Surrogate-model predictions

ML-estimated HSE06 run on β-silicon carbide, Si-site vacancy adjacent to F at the Si position finished: binding energy (positive if they attract) (F_Si(+2) + v_Si(0) → F_Si–v_Si(+2)) = 1.85 eV
estimated HSE06 run on β-gallium(III) oxide, Cl interstitial defect adjacent to Zn at the Ga position (remark: shallow levels aren't counted) finished: transition level above valence band (+1/0) = 0.65 eV
surrogate HSE06 run on monoclinic zirconium dioxide, Be interstitial defect adjacent to Fe at the Zr position finished: binding energy (positive if they attract) (Fe_Zr(-1) + Be_i(+2) → Fe_Zr–Be_i(+1)) = 0.93 eV
surrogate HSE06 run on disilicon dinitride oxide in Cmc21, H interstitial defect adjacent to a N-site vacancy finished: binding energy (positive if they attract) (v_N(-1) + H_i(+1) → v_N–H_i(0)) = 3.48 eV
ML-predicted HSE06 run on theta-aluminum oxide in C2/m, Cl interstitial defect adjacent to Hf at the Al position (remark: shallow levels aren't counted) finished: transition level below conduction band (+2/+1) = 4.92 eV
surrogate HSE06 run on carbon in Fd-3m, O interstitial defect adjacent to a substitutional Be atom finished: binding energy (positive if they attract) (Be_C(-1) + O_i(0) → Be_C–O_i(-1)) = 2.35 eV
ML-HSE06 run on beta-silicon nitride, Zr at the Si position adjacent to Mg at the Si position (remark: shallow levels aren't counted) finished: transition level below conduction band (+1/0) = 5.62 eV
estimated HSE06 run on diamond-cubic germanium in Fd-3m, Na interstitial defect adjacent to a substitutional Bi atom finished: binding energy (positive if they attract) (Bi_Ge(+1) + Na_i(+1) + 2 e⁻ → Bi_Ge–Na_i(0)) = 0.08 eV
ML-estimated HSE06 run on zinc-blende SiGe in F-43m, Al on Si's site next to a vacancy of Si, an ordered alloy finished: binding energy (positive if they attract) (between neutral defects) = 0.55 eV
ML-HSE06 run on silicon-I, K interstitial defect adjacent to a substitutional Au atom finished: binding energy (positive if they attract) (Au_Si(-1) + K_i(+1) → Au_Si–K_i(0)) = 0.71 eV
ML-estimated HSE06 run on bixbyite indium(III) oxide, Lu at the In position adjacent to Hf at the In position finished: binding energy (positive if they attract) (Fermi level at the conduction band's bottom) = 0.06 eV
ML-HSE06 run on fluorite-type calcium fluoride, interstitial Ga diffusion, +3 charge state finished: migration barrier = 2.04 eV
surrogate HSE06 run on wurtzite GaN in P63mc, interstitial Be next to interstitial Li finished: binding energy (positive if they attract) (Be_i(+2) + Li_i(+1) → Be_i–Li_i(+3)) = -0.76 eV
ML-estimated HSE06 run on 2H-WSe2 in P63/mmc, Cu on W's site next to Li on W's site (remark: shallow levels aren't counted) finished: transition level below conduction band (-1/-2) = 0.72 eV
surrogate HSE06 run on monoclinic HfO2 in P21/c, vacancy of Hf next to interstitial N finished: binding energy (positive if they attract) (v_Hf(0) + N_i(+3) → v_Hf–N_i(+3)) = 3.47 eV
surrogate HSE06 run on IGZO in P2/m, F interstitial defect adjacent to Na at the In position, alloy with ordered site occupancy (remark: shallow levels aren't counted) finished: transition level below conduction band (-1/-2) = 1.52 eV
ML-predicted r2SCAN run on SnO2 in P42/mnm, Fe migration by the interstitial mechanism, rutile, charge +1 finished: migration barrier = 0.3 eV
ML-predicted HSE06 run on tetragonal STO in I4/mcm, Ga at the Ti position adjacent to Al at the Ti position (remark: shallow levels aren't counted) finished: transition level below conduction band (+1/0) = 2.95 eV
ML-r2SCAN run on fcc rhodium metal, migration of the Ge_Rh–V_Rh pair finished: migration barrier = 1.51 eV
ML-estimated HSE06 run on rhombohedral LAO in R-3c, Cu interstitial defect adjacent to Nb at the Al position finished: binding energy (positive if they attract) (Nb_Al(0) + Cu_i(-1) → Nb_Al–Cu_i(-1)) = 0.83 eV
ML-predicted HSE06 run on wurtzite zinc oxide in P63mc, O-site vacancy adjacent to Ag at the Zn position (remark: shallow levels aren't counted) finished: transition level above valence band (+2/+1) = 0.17 eV
ML-estimated HSE06 run on anatase (titanium dioxide), Na interstitial defect adjacent to Ca at the Ti position finished: binding energy (positive if they attract) (Ca_Ti(+1) + Na_i(+1) → Ca_Ti–Na_i(+2)) = 0.09 eV
ML-HSE06 run on zinc-blende indium phosphide, interstitial Mo diffusion, +2 charge state finished: migration barrier = 1.28 eV
ML-HSE06 run on h-BN in P63/mmc, C on B's site next to Lu on B's site finished: binding energy (positive if they attract) (Fermi level at the valence band's top) = 0 eV
surrogate HSE06 run on 2H-WS2 in P63/mmc, Br on S's site next to Si on S's site finished: binding energy (positive if they attract) (Br_S(+1) + Si_S(0) → Br_S–Si_S(+1)) = 0.1 eV
ML-predicted HSE06 run on zinc-blende gallium antimonide, N interstitial defect adjacent to O at the Sb position finished: binding energy (positive if they attract) (between neutral defects) = 1.76 eV
ML-predicted r2SCAN run on orthorhombic nickel monosilicide, migration of the Al_Si–V_Si pair finished: migration barrier = 1.62 eV
surrogate HSE06 run on cubic yttria in Ia-3, Na interstitial defect adjacent to a Cl interstitial defect finished: binding energy (positive if they attract) (Cl_i(0) + Na_i(+1) → Cl_i–Na_i(+1)) = 0.21 eV
ML-HSE06 run on cubic aluminum arsenide, As-site vacancy adjacent to Br at the As position (remark: shallow levels aren't counted) finished: transition level above valence band (+3/+1) = 0.56 eV
surrogate HSE06 run on wurtzite aluminum nitride, Cl interstitial defect adjacent to Ti at the Al position (remark: shallow levels aren't counted) finished: transition level above valence band (-1/-2) = 5.34 eV
ML-r2SCAN run on SnO in P4/nmm, Mo migration by the interstitial mechanism, tetragonal, charge +2 finished: migration barrier = 1.07 eV
ML-HSE06 run on wurtzite beryllium oxide in P63mc, H interstitial defect adjacent to Si at the Be position finished: binding energy (positive if they attract) (Si_Be(+2) + H_i(-1) → Si_Be–H_i(+1)) = 2.91 eV